Values estimated by a neural network.

Crystal & Space group & Method & Resistivity times mean free path [×10⁻¹⁶ Ω m²] \\
\hline
trigonal Sr$_{2}$MgAu$_{3}$ & P$\bar{3}$m1, #164 & ML-r2SCAN & 16 \\
tetragonal CaIrCuGa$_{2}$ & I$\bar{4}$m2, #119 & ML-r2SCAN & 13 \\